Calculated results with some random noise added

approximate HSE06 run on wurtzite GaN, substitutional P on the N site next to Be at a site normally held by Ga (remark: Be_Ga–P_N(+5) can rearrange into a lower defect; Be_Ga–P_N(+5) has rearranged away from the named sites; Be_Ga–P_N(+5) may not be converged; Be_Ga–P_N can rearrange into a lower defect) finished: charge-conserving binding energy for Be_Ga(0) + P_N(+1) + 4 h⁺ → Be_Ga–P_N(+5) = 3.87 eV
approximate HSE06 run on α-Al2O3 in R-3c, C_Al-La_Al complex (remark: C_Al–La_Al(+3) may not be converged; the host may rearrange around C_Al–La_Al(+3)) finished: binding energy at E_F = the valence band's top = -0.31 eV
approximate HSE06 run on 4H-SiC, single Sc atom replacing Si directly beside S at a site normally held by C finished: pair binding energy for a Fermi level at mid-gap = 1.71 eV
approximate HSE06 run on cubic diamond (C), nearest-neighbor pair of Ge replacing a C atom and Al on the C site finished: fixed-charge binding energy (q = -1) = -2.83 eV
approximate HSE06 run on monoclinic ZrO2, one Sr atom in place of a host Zr atom and Si on the Zr sublattice on neighbouring sites (remark: some electrons of Si_Zr(-2) may be the host's own) finished: binding energy (positive if they attract) (Fermi level at the conduction band's bottom) = -0.31 eV
approximate HSE06 run on monoclinic HfO2, Zr replacing a Hf atom paired with a H interstitial finished: binding energy (Fermi level at the host's own trapped hole's level) = -0.02 eV
approximate HSE06 run on HfZrO4 in Pc, gallium atom occupying a hafnium site next to scandium substituting for hafnium, an ordered alloy (remark: the host may rearrange around Ga_Hf–Sc_Hf(+1); a lower state of Ga_Hf–Sc_Hf(+1) may be missing; the host may rearrange around Ga_Hf(+1)) finished: binding energy of the +1 complex = 0.83 eV
approximate HSE06 run on wurtzite AlN in P63mc, Hf on Al's site next to Li on Al's site finished: energy released by the reaction Hf_Al(+1) + Li_Al(0) → Hf_Al–Li_Al(+1) = 0.71 eV
approximate HSE06 run on α-quartz SiO2, S on O's site next to a vacancy of Si (remark: S_O(+2) may not be converged; the host may rearrange around S_O(+2)) finished: stabilization energy of the pair in S_O(+2) + v_Si(0) → S_O–v_Si(+2) = 12.78 eV
approximate HSE06 run on hexagonal La2O3 in P-3m1, one Si atom in place of a host La atom paired with one O atom in an interstitial position at nearest-neighbour distance finished: binding energy (positive if they attract) (Si_La(+1) + O_i(+1) → Si_La–O_i(+2)) = 0.46 eV
approximate HSE06 run on zinc-blende GaAs in F-43m, complex of gallium in place of one arsenic atom and the arsenic vacancy (remark: Ga_As–v_As(-3) can rearrange into a lower defect; Ga_As–v_As can rearrange into a lower defect; v_As can rearrange into a lower defect) finished: pair binding energy (Ga_As(-2) + v_As(-1) → Ga_As–v_As(-3)) = 0.79 eV
approximate HSE06 run on silicon, first-neighbour pair formed by one Ga atom in place of a host Si atom and Ga on the Si sublattice finished: binding energy (positive if they attract) (Ga_Si(-1) + Ga_Si(-1) + h⁺ → Ga_Si–Ga_Si(-1)) = 0.2 eV